Surrogate-model predictions

At the ML-predicted r2SCAN+rVV10 level, Al3Sc(111) on a rhenium trioxide (110) substrate (remark: this method has passed no lab check, and failed one on pairs that react) shows a work of interfacial separation per unit area of 2.01 J/m². At the ML-predicted r2SCAN+rVV10 level, Ta2Se(001) [P4/nmm]/aluminum diboride (10-12) [P6/mmm] shows an interface separation energy of 0.54 J/m². According to ML-predicted r2SCAN+rVV10, niobium(110) on a nickel germanide (111) substrate (remark: this method has passed no lab check, and failed one on pairs that react) has a work of interfacial separation per unit area of 3.75 J/m². At the ML-predicted r2SCAN+rVV10 level, Pt2B(0001) [P63/mmc]/disilicon dinitride oxide (010) [Cmc21] (remark: this method failed a lab check: work of separation) shows an interface separation energy of 2.19 J/m². According to ML-predicted r2SCAN+rVV10, Al3Sc(111) on a pentatitanium trisilicide (10−10) substrate (remark: this method has passed no lab check, and failed one on pairs that react) has a work of interfacial separation per unit area of 2.75 J/m². According to ML-predicted r2SCAN+rVV10, PrMg2(110) [Fd-3m]/YNi2(110) [Fd-3m] has an interface separation energy of 2.86 J/m². According to ML-predicted r2SCAN+rVV10, TaMoN(001) [P4/nmm]/boron nitride (111)B [F-43m] (remark: this method failed a lab check: work of separation) has an interface separation energy of 1.46 J/m². At the ML-predicted r2SCAN+rVV10 level, VTc(110) [Pm-3m]/niobium disilicide (0001) [P6222] shows an interface separation energy of 5.01 J/m².